Surrogate-model predictions

the tetragonal CuAu(001)/trigonal Ti2O(0001) interface was studied in estimated r²SCAN+rVV10, where its work of separation equals 4 J/m².